Properties predicted by machine learning for real and hypothetical materials.

Calculations on BaSi on c-BN(001) with ML-r²SCAN yield an interfacial energy γ of 3.69 J/m^2.